| formula | space group | system | method | remark | transition level ε(0/-1) measured from the VBM [eV] |
|---|---|---|---|---|---|
| Ge2TeO | R3m | O vacancy | ML-r2SCAN+rVV10 with HSE06 band edges | further charges may be stable | 0.35 |